compound; space group; system; method; remark; result
junction between Al0.875In0.125As and In0.0625Ga0.9375As0.6875Sb0.3125 on GaAs(001); -; -; ML-HSE06 + SOC; this method failed a lab check; VBO (In0.125Al0.875As relative to In0.0625Ga0.9375As0.6875Sb0.3125) -0.95 eV
monoclinic VBiO3; P21/c, no. 14; -; ML-r2SCAN+U+rVV10; -; E_f -1.96 eV atom⁻¹
cubic Ba4Sb6O19; I23, no. 197; lanthanum substitutional on barium; ML-HSE06; further charges may be stable; trap level Et − Ev (+1/0) 2.73 eV
monoclinic ordered MgIn1.5Al0.5O4; C2/m, no. 12; -; ML-r2SCAN; -; clamped-ion permittivity ε∞ computed with the r2SCAN functional 3.60
Ce(001) on TiO2(101) (anatase structure); -; -; ML-r2SCAN+rVV10 with HSE06 band edges; -; barrier height ΦBn -0.02 eV
Ca2P2O7; P-1; -; ML-HSE06; -; estimated electronic band gap 7.32 eV
amorphous Dy0.6Hf0.4O1.46N0.16 on GaN; -; -; ML-r2SCAN with hybrid band edges; "a learned potential made the glass; this method failed a lab check; 4f levels left out"; electron tunneling barrier 1.52 eV
triclinic Ga7Al14Mn9Cl3O39; P1, no. 1; -; ML-r2SCAN+U; -; electron band mass 0.43 mₑ
non-crystalline Zr–Al–Hf–La–O–N (25.8 at.% Zr, 7.1 at.% Al, 3 at.% Hf, 1.5 at.% La, 47 at.% O and 15.7 at.% N); -; -; ML-r2SCAN+rVV10; a learned potential made the glass; formation energy per atom (E_form) -3.06 eV atom⁻¹
junction between AlSb0.5As0.5 and AlSb0.9375As0.0625 on GaSb(110); -; -; ML-HSE06 + SOC; this method failed a lab check; VBO (AlAs0.5Sb0.5 relative to AlAs0.0625Sb0.9375) -0.18 eV
SrYPd2Al4; Amm2; -; ML-r2SCAN; -; modulus of rigidity (G) 40.6 GPa
triclinic Tm2SrSi3O10; P-1, no. 2; oxygen vacancy; ML-DD-RSH-CAM; "further charges may be stable; 4f levels left out"; trap level Et − Ev (0/-1) 8.30 eV
monoclinic CdC4P2H4F2; C2/m, no. 12; -; ML-r2SCAN and r2SCAN+rVV10; -; ε(0) 5.05
tetragonal Ag3Pd4Te; I4/mmm, no. 139; neutral palladium vacancy, palladium chemical potential at its upper limit; ML-r2SCAN; -; E_f 0.52 eV
orthorhombic PbSiO4; Cmmm, no. 65; -; ML-DD-r2SCANH with spin-orbit coupling; -; estimated electronic band gap 2.33 eV
HfO2 (001) [Pbca]/rhombohedral Ge4As2Te7 (0001) heterostructure; -; -; ML-r2SCAN+rVV10 with HSE06 band edges; -; VBO (HfO2 relative to Ge4As2Te7) -4.03 eV
monolayer TiS3 on Ni(100); -; -; ML-r2SCAN+rVV10 with HSE06 band edges; this method failed a lab check; barrier height ΦBn 0.11 eV
film of hexagonal YB2 (10-10) on cubic La2Hf2O7 (110); -; -; ML-r2SCAN+rVV10; this method failed a lab check; work of separation 1.53 J/m^2
monoclinic Ta10B3C3 (10-2); P2/m, no. 10; -; ML-r2SCAN; -; E_surf 3.14 J/m^2
tetragonal Ru5TiSi4 (105); P4/mmm, no. 123; -; ML-RPBE; -; OH adsorption energy (RPBE) -0.90 eV
corundum-type In2S3; -; manganese substitutional on indium; ML-r2SCAN with HSE06 band edges; further charges may be stable; trap level Et − Ev (+1/0) 0.73 eV
orthorhombic Ag2RbI3; Pnma, no. 62; -; ML-r2SCAN+rVV10; -; hole eff. mass 2.00 mₑ
tetragonal Ni8Co4Fe; I4/m, no. 87; -; ML-r2SCAN; -; mean linear CTE at 300 K 10.9 ppm/K
monoclinic CdAg2GeSe2S2; C2, no. 5; -; ML-HSE06; -; estimated electronic band gap 1.32 eV